Surrogate-model predictions

## hexagonal La(0001)/Nb$_{21}$S$_{8}$(100) junction
ML-r²SCAN+rVV10 results
ideal work of separation: 2.53 J/m²